Approximate values: calculated results with some random noise added.

Applied to a complex of a vacant germanium site and the fluorine interstitial in zinc-blende SiGe (F-43m, atomically ordered alloy) (remark: v_Ge–F_i(0) can rearrange into a lower defect; v_Ge–F_i can rearrange into a lower defect), approximate HSE06 gives the metastable (0/-) CTL above the VBM as 0.28 eV.
This section concerns F on O's site next to N on O's site in cubic Sc2O3 (Ia-3), whose binding energy E_b for (F_O-N_O)^{-} from F_O^{0} + N_O^{-} (positive = bound) in approximate HSE06 is about 0.16 eV.
Property: (2+/0) CTL above the VBM; system: a complex of a fluorine-on-oxygen substitution and the hydrogen interstitial in rock-salt magnesium oxide; approximate r²SCAN value: about 3.06 eV.
When Sb on Si's site next to a vacancy of Si in diamond cubic Si (Fd-3m) is treated with approximate HSE06, the (0/-) CTL below the CBM is 0.42 eV.
The value we adopt for the approximate r²SCAN energy at the top of the highest solute-atom jump of migration of the W_Ti–Va_Ti pair in rock-salt titanium nitride is 3.54 eV.
Estimated conduction band step from ZrSe3 to WSeS for WSeS on ZrSe3 (approximate r2SCAN+rVV10 with HSE06 band edges): 0.4 eV.
Modelling C_Ge or C_Si at the Si0.5Ge0.5/Ge(001) heterointerface (areal density 1.55 × 10¹⁴ cm⁻²) (remark: the alloy is an ordered stand-in) with approximate HSE06, one finds that the band offset shift (Si0.5Ge0.5 − Ge) is about 0.02 eV.
The approximate HSE06 functional places the (-/2-) CTL above the VBM for a complex of a gallium-on-silicon substitution and a nitrogen-on-oxygen substitution in low quartz (silica) at 5.4 eV.
[approximate r²SCAN] The binding energy E_b for (Va_Ge-Li_i)^{-} from Va_Ge^{2-} + Li_i^{+} (positive = bound) for a complex of a lattice vacancy and the lithium interstitial in alpha-germanium (remark: the atom fills the vacancy) is 1.00 eV.
Estimated segregation energy from bulk Si for S incorporated on Ge or Si sites at the boundary between the Si0.75Ge0.25 layer and the underlying Si(001) (areal density 1.69 × 10¹⁴ cm⁻²) (remark: the alloy is an ordered stand-in) (approximate HSE06): 0.0 eV.
The short answer is that the approximate r2SCAN (VASP, relaxed) ΔSBH for electrons for a-Ti0.50(Si,Ge)0.50/Si0.5Ge0.5 interface model 3 with Sb_Ge in plane 4 (site 3, first shell of 3 Ge and 1 Si) is -0.7 eV.
